These calculated values have been blurred a little, so none is exact

When diffusion of interstitial calcium in anatase O$_2$Ti (space group #141) (+2 charge state) is calculated with approximate HSE06, the ΔE$_m$ for 3D migration is 0.56 eV.